# Machine-learning estimates for known or invented materials

Fm-3m NaCl(100) on P42/mnm SnO2(100) | ML-r²SCAN+rVV10 with HSE06 band edges | hole barrier from NaCl into SnO₂ 0.50 eV
monoclinic ScAl₃N₄(010) [wurtzite (11-20)]/orthorhombic Bi₂GeO₅(100) heterointerface | ML-r²SCAN+rVV10 with HSE06 band edges | hole barrier from ScAl₃N₄ into Bi₂GeO₅ 0.52 eV
A-type neodymium oxide (0001)/rhombohedral magnesium titanate (10-14) heterointerface | ML-r²SCAN+rVV10 with HSE06 band edges (remark: 4f levels left out) | hole barrier from Nd₂O₃ into MgTiO₃ 0.97 eV
I41/amd BaCu2O2(100) on Fd-3m Si(110), fit 3 | ML-r²SCAN+rVV10 with HSE06 band edges | hole barrier from BaCu₂O₂ into Si -0.81 eV